Machine-learning estimates, not calculations

Phosphorus interstitial migration in α-quartz GeO2 (q = +1) was studied in ML-estimated HSE06, where its migration barrier equals 1.37 eV.
Silicon-vacancy-assisted migration of silicon-site molybdenum in 4H-SiC (q = +2) was studied in estimated r2SCAN, where its migration barrier equals 5.38 eV.